Surrogate-model predictions

ML-predicted r²SCAN+rVV10 run on cubic Fe (110)/cubic ScNi₂ (111) stack finished: interface separation energy = 4.3 J/m^2
ML-predicted r²SCAN+rVV10 run on monoclinic TaAs₂ (20-1)/cubic VTc (111) stack finished: interface separation energy = 3.5 J/m^2
ML-predicted r²SCAN+rVV10 run on Fdd2 Y3Ge5(001) on Pm-3m Sr3BiN(110) (remark: this method failed a lab check: work of separation) finished: interface separation energy = 0.9 J/m^2
ML-predicted r²SCAN+rVV10 run on orthorhombic Rb₂P₃ (001)/tetragonal CuAlS₂ (101) stack finished: interface separation energy = 0.4 J/m^2